Surrogate-model predictions for materials that may not exist:

ML-r2SCAN meta-GGA run on LiGd₄AgO₈ (space group Cmmm) finished: predicted band gap = 1.0 eV
ML-r2SCAN meta-GGA run on Nd₃Sc₉GaFe₃O₂₄ (space group P1̄) finished: E_form = -3.3 eV atom⁻¹
ML-r2SCAN+U+rVV10 run on CoHCl₃ (space group P2₁/c) finished: effective hole mass = 6 m_e
ML-r2SCAN+rVV10 run on V(110) on TiSi2(010) (C49 structure) (remark: this method failed a lab check) finished: reversible work per unit area to separate the interface into two free surfaces = 4.5 J/m2
ML-r2SCAN meta-GGA run on Cr (space group Im-3m), dilute Au solute finished: solution energy referenced to the solute's elemental chemical potential = 1.0 eV
ML-r2SCAN with HSE06's shift run on glassy Nb₀.₆₂Al₀.₂₃Zr₀.₁₅O₂.₁₉₅ (remark: a learned potential made the glass; this method failed a lab check) finished: predicted optical band gap (Tauc) = 4.3 eV
ML-r2SCAN meta-GGA run on Mg₄Mn₂V₃Ga₃ (space group P1̄) finished: bulk modulus = 69 GPa
ML-r2SCAN meta-GGA run on C14H11NO2 (space group P4/n) finished: static k value = 3.8
ML-r2SCAN meta-GGA run on Ca₂₁Bi₈Br₁₈ (space group Fm3̄m), temp. 300 K finished: phonon thermal conductivity of the isotopically pure crystal = 0.8 W/(m·K)
ML-r2SCAN meta-GGA run on Sm₂Ru₁₂P₇ (space group P6̄) finished: E_form = -0.8 eV atom⁻¹
ML-r2SCAN meta-GGA run on Dy₂SeO₆ (space group P4₂/mnm) finished: average lattice thermal conductivity κL at 300 K without isotope scattering (Boltzmann transport equation, r2SCAN) = 8 W/(m·K)
ML-r2SCAN meta-GGA run on BaCa₂La₆O₁₂ (space group P6̄) finished: effective hole mass = 5 m_e
ML-r2SCAN meta-GGA run on La₂BiCuS₅ (space group Pnma) finished: ε∞ = 9
an ML model of a dielectric-dependent hybrid+SOC run on interface of β-Al₀.₅In₀.₂₅Ga₁.₂₅O₃ with β-Ga₀.₅Al₁.₅O₃ (substrate: β-AlGaO₃(001)) (remark: this method failed a lab check) finished: valence band step from β-Al₁.₅Ga₀.₅O₃ to β-Al₀.₅In₀.₂₅Ga₁.₂₅O₃ = 0.4 eV
ML-r2SCAN meta-GGA run on Nb₂Mn₃Ni (space group R3̄m) finished: modulus of rigidity (G) = 100 GPa
ML-r2SCAN+rVV10 with HSE06 band edges run on Sc₂TeS₂ (space group P2₁/c), Sᵢ defect (remark: further charges may be stable) finished: ε(+1/0) − Ev = 0.1 eV
ML-r2SCAN+rVV10 run on CuZn (110) on a Si₃N₄ (101̄0) (α-silicon nitride structure) substrate (remark: this method failed a lab check) finished: reversible work per unit area to separate the interface into two free surfaces = 1.9 J/m2
ML-r2SCAN meta-GGA run on amorphous Si60Zr18B16P6 oxide (remark: a learned potential made the glass) finished: low-frequency dielectric constant = 5.4
ML-HSE06 hybrid DFT run on C₁₅H₂₂N₂ (space group P2₁) finished: predicted band gap = 4.7 eV
ML-HSE06 with spin-orbit coupling run on SrCuRuO₅ (space group C2/c) finished: predicted band gap = 0.9 eV
ML-r2SCAN meta-GGA run on Mg5Ga2As6 (space group Pbam) finished: modulus of rigidity (G) = 33 GPa
ML-r2SCAN with HSE06's shift run on glassy Ti₀.₇₃La₀.₂₇O₁.₈₆₅ (remark: a learned potential made the glass; this method failed a lab check) finished: predicted optical band gap (Tauc) = 4.2 eV
ML-HSE06 hybrid DFT run on Sc3Tl4SnSb3S13 (space group P1) finished: ε∞ = 8
ML-r2SCAN meta-GGA run on Ni3Si on CdS(10-10) finished: specific interface energy γi = 1.3 J/m2